| crystal | space group | functional | inverse volume compressibility [GPa] |
|---|---|---|---|
| SrSbAsO6 | P-31c | ML-DFT (r2SCAN) | 104 |